Compound, Method, Remark, Electron Schottky barrier [eV]
C2/m CuAl(10-1) on R3m GeTe(11-20), ML-r2SCAN+rVV10 with HSE06 band edges, this method failed a lab check, 0.55
P63/mmc Ho(0001) on R-3m CuAlO2(01-12), ML-r2SCAN+rVV10 with HSE06 band edges, this method failed a lab check; 4f levels left out, 1.18
rhombohedral SnSb2Te4(0001) with a fcc Au(100) overlayer, ML-r2SCAN+rVV10 with HSE06 band edges, this method failed a lab check, -0.09
"Pm-3m LaPd3(110) on Pmn21 Cu2ZnSiS4(110), fit 2", ML-r2SCAN+rVV10 with HSE06 band edges, this method failed a lab check, 1.56
"tetragonal ZnF2(110) with a CsCl-type PrCd(110) overlayer, lattice match 3", ML-r2SCAN+rVV10 with HSE06 band edges, this method failed a lab check; 4f levels left out, 0.72
tetragonal Si3Ge(210) [diamond structure (310)] with a hexagonal C(0001) overlayer, ML-r2SCAN+rVV10 with HSE06 band edges, this method failed a lab check, 0.51
tetragonal SrHBr(001) with a body-centered tetragonal In(001) overlayer, ML-r2SCAN+rVV10 with HSE06 band edges, this method failed a lab check, 1.74
orthorhombic BaTiO3(100) with an orthorhombic Pd3Te2(010) overlayer, ML-r2SCAN+rVV10 with HSE06 band edges, this method failed a lab check, 0.61
cubic ZrO2(111) with a rhombohedral Y2C(0001) overlayer, ML-r2SCAN+rVV10 with HSE06 band edges, this method failed a lab check, 0.42
"Pnma Pd3B(001) on Fm-3m NaCl(100), fit 2", ML-r2SCAN+rVV10 with HSE06 band edges, this method failed a lab check, 2.77
tetragonal CdSnAs2(110) with a tetragonal TaO2(100) overlayer, ML-r2SCAN+rVV10 with HSE06 band edges, this method failed a lab check, -0.38
orthorhombic BaTiO3(100) with a cubic VH2(110) overlayer, ML-r2SCAN+rVV10 with HSE06 band edges, this method failed a lab check, 0.36
C2/m TaSb2(10-1) on F-43m ScNiBi(100), ML-r2SCAN+rVV10 with HSE06 band edges, this method failed a lab check, 0.33
"zinc-blende BeTe(100) with a cubic RuAl(110) overlayer, lattice match 2", ML-r2SCAN+rVV10 with HSE06 band edges, this method failed a lab check, 1.89
I4/mmm TiAl3(112) on P-3m1 CaMg2As2(10-11), ML-r2SCAN+rVV10 with HSE06 band edges, this method failed a lab check, 0.78
triclinic HfZrO4(001) [baddeleyite (001)] with a monoclinic TaSb2(001) overlayer, ML-r2SCAN+rVV10 with HSE06 band edges, this method failed a lab check, 1.04